Estimates from a network trained on simulations for known or invented materials.

* fluorine in silver at 600 K: ML-DFT (r2SCAN) grain boundary segregation free energy -0.61 eV
* Al1 Cu4 Si5 [P4/m, no. 83], interchange of one Al atom and one Si atom, charge: 0: ML-DFT (r2SCAN) formation energy of a close antisite pair 0.11 eV
* P1 Rb3 Se7 Si1 [P-1, no. 2], N incorporated on the Se sublattice (N_Se): ML-hybrid DFT (HSE06) (remark: further charges may be stable) (−/0) acceptor level above the valence band 0.93 eV
* LaSiP3 [P21/c], Ge on P's site: ML-hybrid DFT (HSE06) (remark: further charges may be stable) (−/0) acceptor level above the valence band 0.43 eV
* Al2Si2O7 [P21/c], Zr on Al's site: ML-hybrid DFT (HSE06) (remark: further charges may be stable) (0/+) donor level above the valence band 5.39 eV
* (100)-oriented Be1 Mg2 O7 Si2 surface [P-42_1m, no. 113], from the bulk band edges: ML-DFT (r2SCAN) E_vac − E_VBM 7.80 eV
* NaNb0.25Ta0.75O3/La0.5Bi0.5Ga0.25Sc0.75O3 heterojunction on a (001) LaGa0.5Sc0.5O3 substrate: an ML model of a dielectric-dependent hybrid+SOC (remark: this method failed a lab check) conduction band offset ΔEc (positive if lower in NaTa0.75Nb0.25O3) 0.76 eV
* As1 O3 Sc1 [C2/c, no. 15], As antisite on the Sc site (As_Sc): an ML model of the study of a defect (r2SCAN, against HSE06's band edges, with one trapped carrier's self-interaction removed) (remark: further charges may be stable) mid-gap defect formation energy in the most favourable chemical-potential limit 0.96 eV
* W-terminated WC(0001)–Ga(010) interface: ML-r2SCAN+rVV10 (remark: this method failed a lab check) separation work 3.43 J/m^2
* Ge7As25Sb9Te16Se43 glass: ML-r2SCAN+D3 (remark: a learned potential made the glass) estimated bandgap energy with band tails omitted 1.45 eV
* 41.8Y2O3·32.6ZrO2·25.5HfO2 glass: ML-r2SCAN+rVV10 (remark: a learned potential made the glass) Young's modulus E 125 GPa
* Ge6 Mn1 Sc6 [R-3m, no. 166]: ML-DFT (r2SCAN) free-carrier plasma frequency 2.49 eV